Neural-network predictions for possibly hypothetical materials (not simulated directly)

Formula; Space group; Case; Method; Remark; Result
K6MgH8; Fm-3m; -; ML-DFT-r2SCAN; -; hole eff. mass 3.5 m0
H-terminated diamond(001) covered by FeGe; -; -; ML-DFT-r2SCAN; -; interfacial energy per unit area (γ_int) 1.80 J/m²
rhombohedral TaKN2 (10-17); R-3m, #166; -; ML-r²SCAN+rVV10; -; surface energy γ 0.91 J/m²
triclinic FeSi4As4; P1, #1; H_{i}; ML-DD-RSH-CAM; further charges may be stable; (0/+) CTL above the VBM 1.31 eV
glassy Si0.78Y0.11Al0.11O1.89; -; -; an ML model of a learned potential; -; ρ 2.53 g/cc
film of Ti3B4(001) on WSe2(0001); -; -; ML-r²SCAN+rVV10 with HSE06 band edges; this method failed a lab check; n-type Schottky barrier 0.40 eV
trigonal Au3LaO6; P-3m1, #164; -; ML-DFT-r2SCAN; -; ε∞ (r2SCAN) 5.64
double perovskite OsYSr2O6; -; -; ML-r²SCAN+U; -; compression modulus 153 GPa
orthorhombic GaMnCa2O5 (10-1); Ima2, #46; from the bulk band edges; ML-r²SCAN+U; -; valence band maximum below the vacuum level 4.44 eV
LiAmHf2O6; Pmc21; -; ML-DFT-HSE06; -; predicted band-gap energy 3.36 eV
SnS monolayer contacted by W(100); -; -; ML-r²SCAN+rVV10; -; work of separation without relaxation 4.72 J/m²
film of ThSe(100) on BiGaO3(001); -; -; ML-r²SCAN+rVV10 with HSE06 band edges; this method failed a lab check; n-type Schottky barrier 0.20 eV
tetragonal CoCu2AsS4; I-42m, #121; Cu diffusing interstitially, ion charge: 1, path: the easiest; ML-r²SCAN on a learned potential's paths; -; activation energy for migration 0.17 eV
orthorhombic ZnNi2ScY (011); Imm2, #44; -; ML-DFT-r2SCAN; -; electron work function 3.14 eV
triclinic C9H13N3O; P-1, #2; -; ML-r²SCAN+rVV10; -; CBM effective mass 5.4 m0
interface of InAs0.875P0.125 with In0.5Al0.5Sb, coherently strained to (001)-oriented InAs0.375Sb0.625; -; -; ML-HSE06 with spin–orbit coupling; this method failed a lab check; conduction-band offset (In0.5Al0.5Sb minus InAs0.875P0.125) 1.25 eV